Approximate values from a learned model for possibly hypothetical materials (not first-principles results).

formula	symmetry	case	method	remark	result
orthorhombic Cu3Sn(001) with a monoclinic As2Te3(001) overlayer	-	-	ML-r²SCAN+rVV10	this method failed a lab check	separation work 0.83 J m⁻²
orthorhombic CaZrO3(001) with a B3 BeTe(110) overlayer	-	-	ML-r²SCAN+rVV10	this method failed a lab check	separation work 1.57 J m⁻²
ZnMg2Ca2	Cmc2_1, No. 36	-	ML-DFT-PBEsol	-	shear modulus 15.1 GPa
amorphous Mg68Zr32 oxynitride with 40% N	-	-	ML-r²SCAN+rVV10	a learned potential made the glass	mass per unit volume 3.93 g/cm3
MoSi2(110) contact to monolayer ZrNCl	-	-	ML-r²SCAN+rVV10 with HSE06 band edges	this method failed a lab check	E_c − E_F at the interface 0.11 eV
C2/c SrSiO3(10-1) on Pm-3m TaIr3(111)	-	-	ML-r²SCAN+rVV10	this method failed a lab check	separation work 1.42 J m⁻²
Pt3RhY2Si4	P-3m1, No. 164	(01-13) surface plane	ML-DFT-PBEsol	-	specific surface energy 1.57 J m⁻²
Sb(0001) on Sr-ended SrZrO3(101) (orthorhombic perovskite structure)	-	-	ML-r²SCAN+rVV10	this method failed a lab check	ideal work of separation (W_sep) 0.36 J m⁻²
Ni6La3S10O5	P-1, No. 2	-	ML-DFT-HSE06	-	high-frequency dielectric constant 8.4
KLuSe2	P-3m1	-	ML-DFT-r2SCAN	-	electronic part of the relative permittivity at the r²SCAN level 5.11
RhNaS2	P-3m1, No. 164	(11-22) surface plane	ML-DFT-r2SCAN	-	IP 4.34 eV
LuLiO2	R-3m, No. 166	-	ML-r²SCAN+rVV10	-	predicted E_gap 4.87 eV